# Learned estimates of DFT results for possibly hypothetical materials (not simulated directly)

ML-r2SCAN meta-GGA run on Hf3CuMg2 (P4/mmm) finished: spin polarisation of current = -1 %